Estimates for ideal, clean interfaces

cobalt aluminate (110)/rubidium sulfide (110) interface / ML-predicted r2SCAN+rVV10 / work of separation 1.1 J/m²
FeCo (110)/Ba₂Nb₅O₉ (001) interface / ML-predicted r2SCAN+rVV10 / work of separation 2.2 J/m²
zirconium nitride (110) (rock salt structure) covered by CuZn (110) / ML-predicted r2SCAN+rVV10 (remark: this method has passed no lab check, and failed one on pairs that react) / work of separation 2.6 J/m²
P3121 IrGe4(0001) on Im-3m Ta(111) / ML-predicted r2SCAN+rVV10 / work of separation 4.3 J/m²
iron monoboride (110)/tin (110) interface / ML-predicted r2SCAN+rVV10 / work of separation 1.7 J/m²
R-3c LaCuO3(11-20) on Pnma YScO3(100) / ML-predicted r2SCAN+rVV10 (remark: this method failed a lab check: work of separation) / work of separation 2.7 J/m²
rubidium bromide (100)/Ag₂BaSnS₄ (001) interface / ML-predicted r2SCAN+rVV10 / work of separation 0.3 J/m²
Ni₃Sn₄ (001)/Ti₂AlC (0001) interface / ML-predicted r2SCAN+rVV10 / work of separation 3.7 J/m²
palladium monogermanide (011)/cobalt aluminide (100) interface / ML-predicted r2SCAN+rVV10 / work of separation 3.8 J/m²
lithium (110)/lanthanum niobate (010) interface / ML-predicted r2SCAN+rVV10 (remark: this method failed a lab check: work of separation) / work of separation 1.1 J/m²
cesium oxide (0001)/BaAgSb (0001) interface / ML-predicted r2SCAN+rVV10 / work of separation 0.4 J/m²
P63/mmc Os(10-10) on Pnma CoB(110) / ML-predicted r2SCAN+rVV10 / work of separation 5.1 J/m²
Ti₃Se₄ (101̄0)/CuAl (112̄) interface / ML-predicted r2SCAN+rVV10 / work of separation 1.5 J/m²
δ-NbN (100)/hafnium diselenide (0001) interface / ML-predicted r2SCAN+rVV10 (remark: this method failed a lab check: work of separation) / work of separation 1.2 J/m²
Pm-3m YPd3(100) on P-6m2 MoP(10-10) / ML-predicted r2SCAN+rVV10 / work of separation 3.3 J/m²
YNi₂ (110)/Cu₃Au (110) interface / ML-predicted r2SCAN+rVV10 / work of separation 3.8 J/m²
niobium phosphide (001)/Gd₂BiO₂ (001) interface / ML-predicted r2SCAN+rVV10 / work of separation 2.7 J/m²
TbMg (110)/Mo₅Ge₃ (101) interface / ML-predicted r2SCAN+rVV10 / work of separation 2.9 J/m²
Cd(0001) on GeO2(110) (rutile structure) / ML-predicted r2SCAN+rVV10 (remark: this method failed a lab check: a work of adhesion's change between two substrates) / work of separation 0.7 J/m²
zinc aluminate (110)/magnesium germanium arsenide (110) interface / ML-predicted r2SCAN+rVV10 / work of separation 1.2 J/m²
gallium oxide (100) (β-gallia structure) covered by calcium (111) / ML-predicted r2SCAN+rVV10 (remark: this method failed a lab check: a work of adhesion's change between two substrates) / work of separation 1.3 J/m²
TiW (110) [bcc (110)]/FeNi₃ (111) interface / ML-predicted r2SCAN+rVV10 / work of separation 5.3 J/m²
nickel carbide (011̄2)/germanium monosulfide (100) interface / ML-predicted r2SCAN+rVV10 (remark: this method failed a lab check: work of separation) / work of separation 2.6 J/m²
hafnium triselenide (001)/gadolinium orthogallate (100) interface / ML-predicted r2SCAN+rVV10 / work of separation 0.7 J/m²
I4/mcm Nb5Si3(101) on P4/mmm NbIr(101) / ML-predicted r2SCAN+rVV10 / work of separation 4.6 J/m²
molybdenum diselenide (0001)/gold(I) bromide (001) interface / ML-predicted r2SCAN+rVV10 / work of separation 0.2 J/m²
tantalum monoboride (111)/magnesium tantalate (100) interface / ML-predicted r2SCAN+rVV10 (remark: this method failed a lab check: work of separation) / work of separation 1.6 J/m²
Sc₃InN (110)/Ta₅Ge₃ (110) interface / ML-predicted r2SCAN+rVV10 / work of separation 2.7 J/m²
nickel disilicide (110)/copper gallium sulfide (110) interface / ML-predicted r2SCAN+rVV10 (remark: this method failed a lab check: work of separation) / work of separation 1 J/m²
molybdenum monocarbide (112̄0)/yttrium tantalate (001) interface / ML-predicted r2SCAN+rVV10 (remark: this method failed a lab check: work of separation) / work of separation 2 J/m²
Sr₃As₄ (010)/aluminum phosphide (110) interface / ML-predicted r2SCAN+rVV10 / work of separation 0.9 J/m²
Pm-3m LuPd(110) on P2/c InTaO4(010) / ML-predicted r2SCAN+rVV10 (remark: this method failed a lab check: work of separation) / work of separation 2.7 J/m²